Task: estimate the ML-DFT-r2SCAN result for tetragonal SrPr3C7N13 (No. 100).
Answer: clamped-ion dielectric permittivity ε(∞) 3.81

Task: estimate the ML-HSE06 + spin-orbit coupling result for In0.4375Ga0.5625As/GaAs on InAs0.3125P0.6875(110) (remark: this method failed a lab check).
Answer: barrier height for holes going from In0.4375Ga0.5625As to GaAs -0.12 eV

Task: estimate the ML-DFT-r2SCAN result for Sc-doped Rh at 550 K.
Answer: ΔG_seg (bulk → GB) -0.48 eV

Q: What does ML-r²SCAN+U+rVV10 give for monoclinic K8UMn4I2Cl18 (No. 10) (remark: without LO-TO splitting)?
A: The ω_max(Γ) is 280 cm^-1.

Task: estimate the ML-DFT-r2SCAN result for rhombohedral TlPt4Rh3Se8 (No. 166).
Answer: ρ(300 K) 100 μΩ cm

Q: What does ML-r²SCAN+rVV10 give for PdGeTe glass (atomic ratio Pd:Ge:Te = 9:42:49) (remark: a learned potential made the glass)?
A: The formation energy is 0.00 eV per atom.

Task: estimate the ML-r²SCAN and r²SCAN+rVV10 result for monoclinic Bi3PO6 (No. 11).
Answer: static dielectric constant ε0 31.6

Task: estimate the ML-DFT-r2SCAN result for monoclinic Ca2Gd2Sc2Zn4Ir2O17 (No. 11).
Answer: formation energy from the elements -2.40 eV per atom